| Compound | Symmetry | Theory | Electron band mass [m_e] |
|---|---|---|---|
| LiAgF8 | P21 | ML-r²SCAN+U+rVV10 | 5 |